These calculated values have been blurred a little, so none is exact

formula, system, method, reaction energy gain for La_Hf(-1) + La_Hf(-1) → La_Hf–La_Hf(-2) [eV]
monoclinic HfO2, nearest-neighbor pair of substitutional lanthanum on the hafnium sublattice and lanthanum replacing a hafnium atom, approximate HSE06, 0.24